According to ML-HSE, RbUO<sub>2</sub>(NO<sub>3</sub>)<sub>3</sub> (rubidium uranyl trinitrate) (space group R-3c) has an electronic permittivity of 2.3.